Properties predicted by machine learning for materials that may not exist.

NaTa₀.₇₅Sb₀.₂₅O₃/KTa₀.₇₅Sb₀.₂₅O₃ heterostructure, coherently strained to (001)-oriented Y₀.₅Bi₀.₅Sc₀.₅Lu₀.₅O₃
functional: an ML model of a dielectric-dependent hybrid + spin-orbit coupling
remark: this method failed a lab check
electron barrier from the first layer into the second: -0.28 eV

Pt₇Au(111) surface (space group Fm3̄m, No. 225)
functional: ML-DFT-r2SCAN
adsorption energy of F by r2SCAN: 0.51 eV

Sr on amorphous SiO2
functional: ML-DFT-r2SCAN
remark: a learned potential made the glass
unrelaxed work of separation: 3.20 J/m²

HfTi₂Mo(105) surface (space group Immm, No. 71)
functional: ML-DFT-r2SCAN
adsorption energy of H by r2SCAN: -1.16 eV

Ta2AlC on c-BN(110)
functional: ML-r²SCAN with HSE06 band edges
remark: this method failed a lab check
electron barrier: 3.07 eV

BaAu₂GeS₄(010) surface (space group I222, No. 23)
functional: ML-r²SCAN+rVV10
ionization potential: 5.92 eV

SnO₂(100) (rutile type)–Ag(111) interface
functional: ML-r²SCAN+rVV10 with HSE06 band edges
electron barrier: -0.56 eV

KAs₄O₆(N₃) (space group P6/mmm, No. 191), (303̄1) surface, from the bulk band edges
functional: ML-DFT-r2SCAN
ionization potential: 5.31 eV

Cs2KUS4 (space group P2/m), K migration by the interstitial mechanism, charge: 2, path: the easiest
functional: ML-r²SCAN+rVV10 on a learned potential's paths
migration barrier: 0.28 eV

NdNbO₄(011) surface (space group P1̄, No. 2), from the bulk band edges
functional: ML-DFT-r2SCAN
remark: 4f levels left out
ionization potential: 6.48 eV

AlP₀.₃₇₅Sb₀.₆₂₅/AlAs₀.₈₇₅Sb₀.₁₂₅ heterostructure, coherently strained to (001)-oriented Al₀.₉₃₇₅Ga₀.₀₆₂₅Sb
functional: ML-HSE06 + spin-orbit coupling
remark: this method failed a lab check
hole barrier from the first layer into the second: 0.13 eV

a-Y₀.₆₈Hf₀.₁₈Zn₀.₁₄O₁.₅₂
functional: ML-r²SCAN+rVV10
remark: a learned potential made the glass
Young's modulus: 116 GPa

bilayer LaSe₃
functional: ML-r²SCAN+rVV10
remark: this method failed a lab check
work of separation: 0.343 J/m²

TiO₂(110) [P4₂/mnm] with a tetragonal Ga₂AsP(100) [zincblende (110)] overlayer
functional: ML-r²SCAN+rVV10 with HSE06 band edges
valence offset (film less substrate): 2.56 eV

face-centered cubic Au(110) contact to rhombohedral Bi₂Te₃(0001)
functional: ML-r²SCAN+rVV10 with HSE06 band edges
remark: this method failed a lab check
electron barrier: -0.71 eV

Sn₁₁Cu₄In₉ (space group Cmmm, No. 65)
functional: ML-DFT-r2SCAN
predicted band gap: 0.00 eV

amorphous Se39Sn34Ge27 oxide
functional: ML-DFT-r2SCAN
remark: a learned potential made the glass
static dielectric constant: 9.6

Ca₂SnO₄ (space group Pbam, No. 55)
functional: ML-DFT-r2SCAN
mean linear thermal expansion at 300 K: 9.6 ppm/K

K₃Sc₇In₃Ni₃S₆O₁₂ (space group Cmcm, No. 63)
functional: ML-DFT-r2SCAN
mean electron mass: 5.0 electron masses

ordered Rb₀.₅Cs₀.₅F₂ (space group Cmmm, No. 65)
functional: ML-r²SCAN+U
energy of formation: -2.08 eV per atom

K2PoI6 (space group Fm-3m), (111) surface, from the bulk band edges
functional: ML-DFT-HSE06
ionization potential: 6.35 eV

crystalline NbZrC₂ on top of a-Al₂O₃
functional: ML-DFT-r2SCAN
remark: a learned potential made the glass
unrelaxed work of separation: 1.32 J/m²

In₀.₃₇₅Ga₀.₆₂₅As₀.₇₅P₀.₂₅/In₀.₃₁₂₅Al₀.₆₈₇₅As heterostructure, coherently strained to (001)-oriented GaSb
functional: ML-HSE06 + spin-orbit coupling
remark: this method failed a lab check
hole barrier from the first layer into the second: 0.29 eV

ZnTeSe₂ (space group I4̄3m, No. 217)
functional: ML-r²SCAN+rVV10
remark: without LO-TO splitting
top optical phonon: 219 cm⁻¹

Ti₆V₃Cr₂ (space group C2/m, No. 12)
functional: ML-DFT-r2SCAN
energy of formation: 0.06 eV per atom

WC-type ZrTe(112̄0) covered by cubic ZnS(110)
functional: ML-r²SCAN+rVV10
remark: this method failed a lab check
work of separation: 1.06 J/m²

Li₄WO₅ (space group P1̄, No. 2), magnesium incorporated on the lithium sublattice (Mg_Li)
functional: ML-r²SCAN with HSE06 band edges
remark: further charges may be stable
transition level above valence band (+1/0): 4.01 eV

RuAl on Si(100), with interfacial In
functional: ML-DFT-r2SCAN
interface energy: 0.37 J/m²

Mg₃MnN₃(101) surface (space group Cmcm, No. 63), from the bulk band edges
functional: ML-DFT-r2SCAN
ionization potential: 3.57 eV

Ta₄Os(112̄0) surface (space group R3̄m, No. 166)
functional: ML-DFT-r2SCAN
work function: 4.72 eV

YGaO3 (space group Pm-3m)
functional: ML-DFT-HSE06
predicted band gap: 3.71 eV

Ag7Cd6 (space group R-3m)
functional: ML-r²SCAN+rVV10
energy of formation: -0.01 eV per atom